Surrogate-model predictions

When substitutional Ga on the Zr sublattice paired with a W_Zr substitution in monoclinic ZrO2 is calculated with ML-HSE06 (remark: shallow levels aren't counted), the ε(-1/-2) above the valence band maximum is 4.96 eV. When the K_Hf substitutional defect and the S-on-O substitution side by side in monoclinic HfO2 (P21/c) is calculated with estimated HSE06 (remark: shallow levels aren't counted), the transition level above valence band (+1/-1) is 2.5 eV. When N migration by the interstitial mechanism in LaAlO3 (R-3c) (rhombohedral, charge +3) is calculated with ML-estimated HSE06, the rate-limiting migration barrier is 1.12 eV. When Ta substituting for Ge next to an extra, interstitial Na atom in quartz-type GeO2 is calculated with ML-estimated HSE06, the binding energy (positive if they attract) (Fermi level at mid-gap) is -0.54 eV. We ran estimated HSE06 on a nearest-neighbor pair of Zn replacing a Ge atom and In replacing a Ge atom in diamond-cubic Ge (remark: shallow levels aren't counted) and found that its distance of the -2/-3 level below the conduction band is 0.14 eV. We ran ML-HSE06 on S at a site normally held by Si as a nearest neighbour of an interstitial Cu atom in silicon and found that its fixed-charge binding energy (q = +1) is 0.94 eV. When interstitial iron beside substitutional chlorine on the sulfur sublattice in bulk 2H-MoS2 is calculated with ML-predicted HSE06 (remark: shallow levels aren't counted), the ε(+1/0) above the valence band maximum is 1.21 eV. When the first-neighbour pair formed by a single Sc atom replacing Sn and Nb substituting for Sn in rutile SnO2 (P42/mnm) is calculated with ML-predicted HSE06 (remark: shallow levels aren't counted), the +1/0 thermodynamic level (from VBM) is 0.42 eV.